Task: estimate the ML-HSE06 result for Nb incorporated on the Hf sublattice in ordered Hf0.5Ti0.5O2 (P-1) (remark: further charges may be stable).
Answer: acceptor ionization energy (-/0) 4.23 eV

Q: What does ML-RPBE give for a (0001) slab of Ta2GeC (P63/mmc)?
A: The RPBE-calculated nitrogen adsorption energy ΔE_N* is -1.99 eV.

Task: estimate the ML-r2SCAN with HSE06 band edges result for a vacant O site in Ba3ZnSiO6 (R-3c) (remark: further charges may be stable).
Answer: (0/+) defect level above the top of the valence band 3.16 eV

Task: estimate the ML-r²SCAN result for a (311) slab of SrB12 (Fm-3m).
Answer: work function φ 3.93 eV

Task: estimate the ML-r²SCAN result for a (100) slab of YZrO2N (C2/m) (from the bulk band edges).
Answer: ionization energy 5.25 eV

Q: What does ML-r2SCAN+rVV10 give for the hexagonal Ru (0001)/trigonal BaMg2As2 (0001) interface (remark: this method failed a lab check)?
A: The work of interfacial separation is 2.00 J/m².

Task: estimate the ML-r²SCAN result for a (221) slab of In3BO6 (Cmc21).
Answer: surface formation energy 1.00 J/m²

Q: What does ML-r2SCAN+rVV10 give for Ta2Pd3Se8 (Pbam)?
A: The shear modulus μ is 20.3 GPa.

Task: estimate the ML-r2SCAN and r2SCAN+rVV10 result for RhSbSe4 (C2/m).
Answer: εs 18.2

Task: estimate the ML model of an optimally tuned hybrid with spin-orbit coupling result for Bi2Mg9Te6 (I213).
Answer: predicted VBM–CBM gap 2.20 eV

Task: estimate the ML-r²SCAN result for a neutral vacant O site in Sb2Te3As2W3O28 (P21/c) (oxygen-rich environment).
Answer: ΔEf 1.49 eV

Q: What does ML-r2SCAN+rVV10 with HSE06 band edges give for Pnma GeSe(001) on Pnma Cs2S(100)?
A: The hole barrier from GeSe into Cs2S is -0.31 eV.

Q: What does ML-r2SCAN+rVV10 with HSE06 band edges give for a C49 ZrSi2 (010) contact on orthorhombic CsCuO (110) (remark: this method failed a lab check)?
A: The Ec − EF at the interface is 1.44 eV.

Q: What does ML-r²SCAN give for the (001) surface of La3NTe (Pnma)?
A: The surface formation energy is 0.68 J/m².

Q: What does ML-r2SCAN+rVV10 with HSE06 band edges give for the cubic PbSe (110)/cubic ZnGa2O4 (100) heterojunction?
A: The hole barrier from PbSe into ZnGa2O4 is 3.46 eV.

Q: What does ML-HSE06+SOC give for the Ga0.5Al0.5Sb/Ga0.6875Al0.3125Sb heterojunction, coherently strained to (110)-oriented GaSb (remark: this method failed a lab check)?
A: The hole barrier from Al0.5Ga0.5Sb into Al0.3125Ga0.6875Sb is -0.08 eV.